Ti2Rh2InGa [P-6m2] | ML-r2SCAN | transverse elastic wave velocity v_t 2.20 km s⁻¹
Ba2Mg4NiAu [Amm2] | ML-r2SCAN | transverse elastic wave velocity v_t 1.95 km s⁻¹
Er2InGe [P2_1/m] | ML-r2SCAN | transverse elastic wave velocity v_t 2.27 km s⁻¹
OAuB [Imm2] | ML-r2SCAN | transverse elastic wave velocity v_t 1.95 km s⁻¹